Estimates for ideal, clean interfaces

According to surrogate r2SCAN+rVV10, the tetragonal TaNi2(001)/orthorhombic Pd3S(001) interface has an ideal work of separation of 4.09 J/m2.
At the surrogate r2SCAN+rVV10 level, the cubic Ni3Si(100)/orthorhombic NiB(110) interface shows an ideal work of separation of 4.28 J/m2.
At the surrogate r2SCAN+rVV10 level, the cubic KMgH3(110)/hexagonal AgAlO2(10-10) interface shows an ideal work of separation of 0.75 J/m2.
At the surrogate r2SCAN+rVV10 level, the hexagonal Er(10-10)/tetragonal Nb21S8(110) interface shows an ideal work of separation of 3.13 J/m2.
According to surrogate r2SCAN+rVV10, Pbcn V2C(110) on Fm-3m LaMg3(100) has an ideal work of separation of 2.76 J/m2.
At the surrogate r2SCAN+rVV10 level, the hexagonal InN(10-10)/hexagonal GaN(11-20) interface shows an ideal work of separation of 1.98 J/m2.
At the surrogate r2SCAN+rVV10 level, the tetragonal CaGeN2(110)/tetragonal CaWO4(001) interface shows an ideal work of separation of 1.07 J/m2.
According to surrogate r2SCAN+rVV10, the cubic LaPt2(111)/cubic ScPt(111) interface has an ideal work of separation of 2.63 J/m2.
According to surrogate r2SCAN+rVV10, P63/mmc Ti2AlC(0001) on Pm-3m NbIr3(100) has an ideal work of separation of 6.41 J/m2.
According to surrogate r2SCAN+rVV10, Pb(111) on NbO(110) (niobium monoxide structure) (remark: this method has passed no lab check, and failed one on pairs that react) has an ideal work of separation of 1.84 J/m2.
At the surrogate r2SCAN+rVV10 level, the orthorhombic Pt2Ge3(201)/orthorhombic SrY2O4(001) interface (remark: this method failed a lab check: work of separation) shows an ideal work of separation of 1.37 J/m2.
According to surrogate r2SCAN+rVV10, I-4 Ni3P(110) on P4/mmm BaNb4O6(001) has an ideal work of separation of 1.56 J/m2.
According to surrogate r2SCAN+rVV10, the hexagonal YSi2(11-20)/cubic Rb2PtCl6(111) interface (remark: this method failed a lab check: work of separation) has an ideal work of separation of 0.58 J/m2.
According to surrogate r2SCAN+rVV10, F-43m GaSb(110) on R-3m TlBiS2(10-14) has an ideal work of separation of 0.55 J/m2.
At the surrogate r2SCAN+rVV10 level, the tetragonal MoO2(001)/trigonal Li2CeP2(0001) interface (remark: this method failed a lab check: work of separation) shows an ideal work of separation of 1.05 J/m2.
At the surrogate r2SCAN+rVV10 level, the cubic NbRh3(110)/cubic HfRu(110) interface shows an ideal work of separation of 4.7 J/m2.
At the surrogate r2SCAN+rVV10 level, the monoclinic NbAs2(20-1)/orthorhombic Cr3C(001) interface shows an ideal work of separation of 4.2 J/m2.
According to surrogate r2SCAN+rVV10, the cubic ErMg(111)/cubic NbIr3(111) interface has an ideal work of separation of 3.99 J/m2.
According to surrogate r2SCAN+rVV10, the hexagonal TiB2(0001)/tetragonal Pt2Si(112) interface has an ideal work of separation of 4.77 J/m2.
At the surrogate r2SCAN+rVV10 level, the cubic Pt(111)/trigonal Ti3O(10-11) interface shows an ideal work of separation of 5.94 J/m2.
According to surrogate r2SCAN+rVV10, the cubic NiSi2(111)/cubic K2SnCl6(110) interface (remark: this method failed a lab check: work of separation) has an ideal work of separation of 0.34 J/m2.
At the surrogate r2SCAN+rVV10 level, the rhombohedral PdCoO2(0001)/cubic TbZn(111) interface shows an ideal work of separation of 5.14 J/m2.
According to surrogate r2SCAN+rVV10, the cubic ScPt3(100)/tetragonal AlInAs2(100) [zincblende (110)] interface (remark: this method failed a lab check: work of separation) has an ideal work of separation of 2.83 J/m2.
According to surrogate r2SCAN+rVV10, Fm-3m Th(100) on P-3m1 SrMg2Bi2(0001) (remark: this method failed a lab check: work of separation) has an ideal work of separation of 1.35 J/m2.
According to surrogate r2SCAN+rVV10, the monoclinic Nb6C5(11-1)/trigonal Ta2N(10-10) interface has an ideal work of separation of 4.35 J/m2.
According to surrogate r2SCAN+rVV10, Tl(0001) on a MoSi-terminated Mo3Si(001) substrate (remark: this method has passed no lab check, and failed one on pairs that react) has an ideal work of separation of 1.64 J/m2.
At the surrogate r2SCAN+rVV10 level, the hexagonal CdBr2(0001) [4H polytype]/hexagonal InN(10-10) interface shows an ideal work of separation of 0.36 J/m2.
At the surrogate r2SCAN+rVV10 level, the tetragonal PdHg(110)/cubic CoSi2(111) interface shows an ideal work of separation of 2.24 J/m2.
According to surrogate r2SCAN+rVV10, Fm-3m HfC(100) on Cmc21 MoP2(010) has an ideal work of separation of 1.8 J/m2.
At the surrogate r2SCAN+rVV10 level, the hexagonal Hf(10-10)/hexagonal CoSn(20-21) interface shows an ideal work of separation of 3.64 J/m2.
According to surrogate r2SCAN+rVV10, the tetragonal Na2HgO2(110)/orthorhombic Sc2Te3(001) interface has an ideal work of separation of 0.8 J/m2.
At the surrogate r2SCAN+rVV10 level, the rhombohedral NaN3(01-12)/tetragonal BaWO4(101) interface shows an ideal work of separation of 0.34 J/m2.